A fitted model's guesses (not first-principles results):

ML-r2SCAN gives a-Zr0.66Ga0.34O1.83 (remark: a learned potential made the glass) a static relative permittivity εr of 20. ML-r2SCAN predicts that amorphous yttrium silicon aluminum oxynitride (Si/(Y+Si+Al) = 0.35, Al/(Y+Si+Al) = 0.04, N/(N+O) = 0.44) (remark: a learned potential made the glass) has a static relative permittivity εr of 16. ML-r2SCAN gives a-Na0.84Ti0.1Hf0.06O0.74 (remark: a learned potential made the glass) a static relative permittivity εr of 10. ML-r2SCAN gives amorphous B72H23Ga5 at 1.876 g/cm³ (remark: a learned potential made the glass) a static relative permittivity εr of 11. ML-r2SCAN gives amorphous Hf63Ta19Si18 oxide (remark: a learned potential made the glass) a static relative permittivity εr of 15. ML-r2SCAN predicts that amorphous hafnium zirconium barium oxynitride (Zr/(Hf+Zr+Ba) = 0.18, Ba/(Hf+Zr+Ba) = 0.06, N/(N+O) = 0.41) (remark: a learned potential made the glass) has a static relative permittivity εr of 24. ML-r2SCAN predicts that a-Te0.88Si0.12O2 (remark: a learned potential made the glass) has a static relative permittivity εr of 20. ML-r2SCAN predicts that a-Ti0.86Sc0.1Zr0.04O1.95 (remark: a learned potential made the glass) has a static relative permittivity εr of 30.